Properties predicted by machine learning for materials that may not exist

* Li2PtS4Zn (Pc), aluminum substituting for zinc, at the allowed chemical potentials that minimize its formation energy: ML-r²SCAN with HSE06 band edges (remark: further charges may be stable) energy of formation for net charge 0 with the electron chemical potential at the VBM 0.96 eV
* CaS3O10 (P21/c), P on O's site, in the growth that favours it most: ML-r²SCAN with HSE06 band edges (remark: further charges may be stable) energy of formation for net charge 0 with the electron chemical potential at the VBM 4.21 eV
* Sr3SnS4 (I-43m), Sn vacancy, in the growth that favours it most: ML-r²SCAN+rVV10 with HSE06 band edges (remark: further charges may be stable) energy of formation for net charge 0 with the electron chemical potential at the VBM 1.55 eV
* ordered MgSe0.2S0.8 (I4/mmm), fluorine substituting for sulfur, at the allowed chemical potentials that minimize its formation energy: ML-r²SCAN with HSE06 band edges (remark: further charges may be stable) energy of formation for net charge 0 with the electron chemical potential at the VBM 1.88 eV
* Ag2MgS4Si (P-62c), silver vacancy, at the allowed chemical potentials that minimize its formation energy: ML-r²SCAN with HSE06 band edges (remark: further charges may be stable) energy of formation for net charge 0 with the electron chemical potential at the VBM 0.97 eV
* Al2Ba3F12 (Pnnm), fluorine vacancy, at the allowed chemical potentials that minimize its formation energy: ML-r²SCAN with HSE06 band edges (remark: further charges may be stable) energy of formation for net charge 0 with the electron chemical potential at the VBM 1.43 eV
* Sr2GeAs2 (P21/c), Ge vacancy, in the growth that favours it most: ML-r²SCAN+rVV10 with HSE06 band edges (remark: further charges may be stable) energy of formation for net charge 0 with the electron chemical potential at the VBM 1.25 eV
* AgS2Sc (P-3m1), sulfur interstitial, at the allowed chemical potentials that minimize its formation energy: ML-r²SCAN with HSE06 band edges (remark: further charges may be stable) energy of formation for net charge 0 with the electron chemical potential at the VBM 1.93 eV
* Al2Ga3InP4Sb2 (I-42d), indium on the aluminum site, at the allowed chemical potentials that minimize its formation energy: ML-r²SCAN with HSE06 band edges (remark: further charges may be stable) energy of formation for net charge 0 with the electron chemical potential at the VBM 0.01 eV
* BeS (F-43m), chlorine substituting for sulfur, at the allowed chemical potentials that minimize its formation energy: ML-r²SCAN with HSE06 band edges (remark: further charges may be stable) energy of formation for net charge 0 with the electron chemical potential at the VBM 2.46 eV
* AgScTe4Zn2 (I-42m), zinc on the scandium site, at the allowed chemical potentials that minimize its formation energy: ML-r²SCAN+rVV10 with HSE06 band edges (remark: further charges may be stable) energy of formation for net charge 0 with the electron chemical potential at the VBM 0.90 eV
* GeNa2S2Se2Zn (Pmn2_1), zinc vacancy, at the allowed chemical potentials that minimize its formation energy: ML-r²SCAN with HSE06 band edges (remark: further charges may be stable) energy of formation for net charge 0 with the electron chemical potential at the VBM 1.81 eV